{"compound": "amorphous (HfO2)0.62(TiO2)0.31(MgO)0.07", "method": "ML-r2SCAN+rVV10", "remark": "a learned potential made the glass", "tensile modulus [GPa]": 141}
{"compound": "amorphous C68N14Si9H9 (ρ = 2.029 g/cm³)", "method": "ML-r2SCAN+rVV10", "remark": "a learned potential made the glass", "tensile modulus [GPa]": 161}
{"compound": "amorphous (HfO2)0.62(SiO2)0.211(Al2O3)0.099(Lu2O3)0.07", "method": "ML-r2SCAN+rVV10", "remark": "a learned potential made the glass", "tensile modulus [GPa]": 127}
{"compound": "amorphous In84K8Al8 oxide", "method": "ML-r2SCAN+rVV10", "remark": "a learned potential made the glass", "tensile modulus [GPa]": 99}
{"compound": "amorphous (PbO)0.615(La2O3)0.282(GeO2)0.103", "method": "ML-r2SCAN+rVV10", "remark": "a learned potential made the glass", "tensile modulus [GPa]": 45}
{"compound": "amorphous (SiO2)0.78(Li2O)0.134(B2O3)0.085", "method": "ML-r2SCAN+rVV10", "remark": "a learned potential made the glass", "tensile modulus [GPa]": 59}
{"compound": "amorphous (MgO)0.4(SnO2)0.33(ZrO2)0.19(ZnO)0.08", "method": "ML-r2SCAN+rVV10", "remark": "a learned potential made the glass", "tensile modulus [GPa]": 129}
{"compound": "amorphous Sn43Si33Mo18In6 oxide", "method": "ML-r2SCAN+rVV10", "remark": "a learned potential made the glass", "tensile modulus [GPa]": 76}
{"compound": "amorphous Si0.59Al0.41O0.86N0.623", "method": "ML-r2SCAN+rVV10", "remark": "a learned potential made the glass", "tensile modulus [GPa]": 166}
{"compound": "amorphous Y80Al20 oxide", "method": "ML-r2SCAN+rVV10", "remark": "a learned potential made the glass", "tensile modulus [GPa]": 115}
{"compound": "glassy Si20.2B16.5O59.5N3.8", "method": "ML-r2SCAN+rVV10", "remark": "a learned potential made the glass", "tensile modulus [GPa]": 48}
{"compound": "amorphous Zr60Al9Si31 (at.%)", "method": "ML-DFT-r2SCAN", "remark": "a learned potential made the glass; the modulus is about 15% above a fully relaxed glass's", "tensile modulus [GPa]": 129}
{"compound": "amorphous Fe47Co38B15 (at.%)", "method": "ML-DFT-r2SCAN", "remark": "a learned potential made the glass; the modulus is about 15% above a fully relaxed glass's", "tensile modulus [GPa]": 169}
{"compound": "amorphous Ge44Sn38Ta18 oxide", "method": "ML-r2SCAN+rVV10", "remark": "a learned potential made the glass", "tensile modulus [GPa]": 83}
{"compound": "amorphous (SiO2)0.38(HfO2)0.37(TiO2)0.25", "method": "ML-r2SCAN+rVV10", "remark": "a learned potential made the glass", "tensile modulus [GPa]": 96}
{"compound": "amorphous Ti50H50 oxide", "method": "ML-r2SCAN+rVV10", "remark": "a learned potential made the glass", "tensile modulus [GPa]": 92}